compound; theory; remark; Φm,eff [eV]
Mo₃Nb on top of a-ZrO₂; ML-r2SCAN meta-GGA; "a learned potential made the glass; this method failed a lab check"; 3.98
CdNb on top of a-SiO₂; ML-r2SCAN meta-GGA; "a learned potential made the glass; this method failed a lab check"; 3.79
Tl3Tc on amorphous ZrO2; ML-r2SCAN meta-GGA; "a learned potential made the glass; this method failed a lab check"; 3.93
Fe3Pt on amorphous HfO2; ML-r2SCAN meta-GGA; "a learned potential made the glass; this method failed a lab check"; 4.39
Y3Fe on amorphous Al2O3; ML-r2SCAN meta-GGA; "a learned potential made the glass; this method failed a lab check"; 3.38
Pd₃Pt on top of a-HfO₂; ML-r2SCAN meta-GGA; "a learned potential made the glass; this method failed a lab check"; 4.94
MoNb on top of a-SiO₂; ML-r2SCAN meta-GGA; "a learned potential made the glass; this method failed a lab check"; 3.93
crystalline AuMo on top of a-ZrO₂; ML-r2SCAN meta-GGA; "a learned potential made the glass; this method failed a lab check"; 4.29
largely disordered PbZr on top of a-Al₂O₃; ML-r2SCAN meta-GGA; "a learned potential made the glass; this method failed a lab check"; 3.75
Ir₃Sc on top of a-ZrO₂; ML-r2SCAN meta-GGA; "a learned potential made the glass; this method failed a lab check"; 4.23
Ta₃Si on top of a-ZrO₂; ML-r2SCAN meta-GGA; "a learned potential made the glass; this method failed a lab check"; 3.98
crystalline Mo₃TiC₄ on top of a-HfSiO₄; ML-r2SCAN meta-GGA; "a learned potential made the glass; this method failed a lab check"; 4.63
Zr on top of a-ZrO₂, interfacial oxygen 4.5 nm⁻²; ML-r2SCAN meta-GGA; "a learned potential made the glass; this method failed a lab check"; 3.54
Si3Sr on amorphous SiO2; ML-r2SCAN meta-GGA; "a learned potential made the glass; this method failed a lab check"; 3.09
crystalline Pt₃Ru on top of a-ZrO₂, interfacial oxygen 7 nm⁻²; ML-r2SCAN meta-GGA; "a learned potential made the glass; this method failed a lab check"; 6.08
Mn₃Ru on top of a-SiO₂; ML-r2SCAN meta-GGA; "a learned potential made the glass; this method failed a lab check"; 4.29